Surrogate-model predictions

Calculations on the hydrogen–carbon complex (H_i–C_i) in beta-Si3N4 with ML-estimated HSE yield an E_bind (C_i^0 + H_i^+ ⇌ (C_i-H_i)^+, > 0 is attractive) of 1.34 eV.

Calculations on vanadium on a lattice site paired with palladium on a lattice site in c-Si with ML-HSE yield an E_bind (neutral defects, > 0 is attractive) of 1.08 eV.

Calculations on the fluorine–beryllium complex (F_As–Be_Al) in B3 AlAs with ML-HSE yield an E_bind (Be_Al^- + F_As^0 ⇌ (Be_Al-F_As)^-, > 0 is attractive) of 0.48 eV.

Calculations on the sodium–carbon complex (Na_i–C_O) in monoclinic ZrO2 with estimated HSE yield an E_bind (C_O^4+ + Na_i^+ ⇌ (C_O-Na_i)^5+, > 0 is attractive) of -0.27 eV.

Calculations on the zinc–tellurium complex (Zn_Si–Te_C) in zinc-blende SiC with estimated HSE yield an E_bind (Fermi energy at mid-gap, > 0 is attractive) of 2.61 eV.

With ML-HSE, we obtain for the potassium–selenium complex (K_i–Se_O) in monoclinic Ga2O3 an E_bind (Se_O^2+ + K_i^+ ⇌ (Se_O-K_i)^3+, > 0 is attractive) of -0.51 eV.

Calculations on the fluorine–fluorine complex (F_i–F_i) in zinc-blende ZnSe (F-43m) with ML-predicted HSE yield an E_bind (F_i^- + F_i^- ⇌ (F_i-F_i)^2-, > 0 is attractive) of -0.2 eV.

With ML-predicted HSE, we obtain for Ge on Ga's site next to interstitial Co in wurtzite GaN (P63mc) an E_bind (Ge_Ga^+ + Co_i^2+ ⇌ (Ge_Ga-Co_i)^3+, > 0 is attractive) of -1.15 eV.

With surrogate HSE, we obtain for a vanadium interstitial paired with a beryllium-for-silicon substitution in zinc-blende Si0.5Ge0.5 (F-43m) (ordered alloy) an E_bind (Fermi energy at mid-gap, > 0 is attractive) of 1.39 eV.

Calculations on the tin–calcium complex (Sn_W–Ca_W) in 2H-WSe2 with estimated HSE yield an E_bind (Ca_W^0 + Sn_W^0 ⇌ (Ca_W-Sn_W)^0, > 0 is attractive) of 0.72 eV.

Calculations on a vanadium interstitial paired with a fluorine-for-oxygen substitution in cubic Y2O3 (Ia-3) with ML-predicted HSE yield an E_bind (F_O^+ + vanadium_i^3+ ⇌ (F_O-vanadium_i)^4+, > 0 is attractive) of -0.87 eV.

With ML-estimated HSE, we obtain for the zirconium–beryllium complex (Zr_Hf–Be_Hf) in hafnon (HfSiO4) an E_bind (Be_Hf^- + Zr_Hf^0 ⇌ (Be_Hf-Zr_Hf)^-, > 0 is attractive) of 0.13 eV.

Calculations on the carbon–arsenic complex (C_O–As_Ge) in rutile GeO2 with ML-HSE yield an E_bind (neutral defects, > 0 is attractive) of 2.73 eV.

Calculations on the selenium–scandium complex (Se_O–Sc_La) in rhombohedral LaAlO3 (R-3c) with ML-predicted HSE yield an E_bind (neutral defects, > 0 is attractive) of 0.51 eV.

With ML-estimated HSE, we obtain for the zinc–boron complex (Zn_Si–B_Si) in sinoite (Si2N2O) an E_bind (B_Si^- + Zn_Si^2- ⇌ (B_Si-Zn_Si)^3-, > 0 is attractive) of -1.24 eV.

Calculations on Al on B's site next to La on B's site in cubic BAs (F-43m) with estimated HSE yield an E_bind (Al_B^0 + La_B^0 + h⁺ ⇌ (Al_B-La_B)^+, > 0 is attractive) of -0.05 eV.